Properties predicted by machine learning (not calculations):

ML-r2SCAN with HSE06's shift run on a-(La₂O₃)₀.₃₆₁(SrO)₀.₄₆₃(ZrO₂)₀.₁₀₉(HfO₂)₀.₀₆₈ (remark: a learned potential made the glass; this method failed a lab check) finished: predicted Tauc gap = 4.75 eV
ML-r2SCAN with HSE06's shift run on a-Si₀.₉₁Mg₀.₀₉O₀.₄₄N₀.₉₈ (remark: a learned potential made the glass; this method failed a lab check) finished: predicted Tauc gap = 4.87 eV
ML-r2SCAN with HSE06's shift run on amorphous Al56Si39Y5 oxide (remark: a learned potential made the glass; this method failed a lab check) finished: predicted Tauc gap = 6.25 eV
ML-r2SCAN with HSE06's shift run on amorphous Al89Nb7W4 oxide (remark: a learned potential made the glass; this method failed a lab check) finished: predicted Tauc gap = 4.42 eV